Neural-network predictions for materials that may not exist (not first-principles results).

sodium tungsten molybdenum oxide Na6W2Mo4O21 (P-1) / ML-r2SCAN meta-GGA / minimum lattice thermal conductivity: 0.791 W/m-K
Ba3SrZn2SiRh (P-3c1) / ML-r2SCAN meta-GGA (remark: probably metallic, and in good metals electrons carry most of the heat) / minimum lattice thermal conductivity: 0.271 W/m-K